Estimates, from a fitted model

Table. ML-estimated Debye temperature Θ_D [K].
KEr₂Ag₃Te₅: 170
Pb₀.₉Sn₀.₁Se₀.₇₁Te₀.₂₉: 175
Te₂S₆OsHg₆: 143
LiCu₃V₄O₁₂: 580
DyFe5Sn6W: 327
Fe₂SiC: 587
MgCo₃: 370
ZrNbNi: 278
Ga2.8Ge0.2Pt: 268
Y2Si3: 466
Mn₁.₉Ni₂Ga₁.₁: 328
Gd2Ti2Se2O5: 347
TaPdTe4.8O0.2 (Cmcm): 158
Tm₁₁In₉O₄: 250
Mo7S: 358
Fe0.1Mn0.9S (Fm-3m): 338
Ca2Ho3In10Rh3: 245
Ca₂RhH₆: 459
NdNiIn₅: 240
AlVGeBr: 281
GdNi₂.₈Fe₀.₂: 297
Fe2.98Al0.4Sn0.6: 360
YGa4Fe: 372
CMg₂Rh₂Tb: 301